Estimated by a model fitted to DFT

theta-Al$_2$O$_3$ [C2/m], pair made of Ti incorporated on the Al sublattice and the Be interstitial by ML-predicted HSE06 => binding energy (positive if they attract) (Ti_Al(0) + Be_i(0) → Ti_Al–Be_i(0)) 0.75 eV
monoclinic O$_2$Zr, pair made of La incorporated on the Zr sublattice and Te incorporated on the O sublattice by ML-HSE06 => binding energy (positive if they attract) (La_Zr(-1) + Te_O(0) → La_Zr–Te_O(-1)) 0.53 eV